# Estimates from a network trained on simulations

When Ta6H5C8S5N3 in I-42d is calculated with ML-r2SCAN meta-GGA, the hole mass is 2.02 m_e.

We ran ML-r2SCAN meta-GGA on PbGd2F8 in C2/m and found that its hole mass is 6.2 m_e.